Machine-learning estimates, not calculations

compound  case  method  charge-conserving binding energy for Hf_Ce(0) + v_O(+1) → Hf_Ce–v_O(+1) [eV]
fluorite CeO2  nearest-neighbor pair of an oxygen vacancy and hafnium in place of one cerium atom  ML-HSE06  0.36